| Compound | Symmetry | Method | Remark | Result |
|---|---|---|---|---|
| amorphous As59Ta41 oxide | - | an ML model of a learned potential | - | density 4.94 g/cm³ |
| VZn3/ZnO(0001) interface | - | ML-r2SCAN with HSE06 band edges | this method failed a lab check | electron barrier -0.32 eV |
| MoO(As2O7) | P21/c | ML-r²SCAN | - | formation energy -1.49 eV/atom |
| orthorhombic CrAgO3Cl | Pnma | ML-r²SCAN | - | shear modulus 8.5 GPa |
| In0.25Ga0.75P/In0.875Al0.125P on GaAs(110) | - | ML-HSE06 with spin–orbit coupling | this method failed a lab check | electron barrier from the first layer into the second -0.18 eV |
| orthorhombic La6Ge3Te2Pt12 | C2221 | ML-r2SCAN+rVV10 | - | shear modulus 38.1 GPa |
| non-crystalline Si0.9Sc0.1OxNy (N/(N+O) = 0.28) | - | ML-r²SCAN | a learned potential made the glass | formation energy -2.37 eV/atom |
| Na3AuH4 | Pmmn | ML-HSE06 | - | predicted band gap 2.32 eV |